{"compound": "Mg2Al17", "space_group": "R-3m", "method": "ML-r2SCAN", "remark": "without LO-TO splitting", "highest phonon wavenumber at q = 0 (without LO–TO splitting) [1/cm]": 383}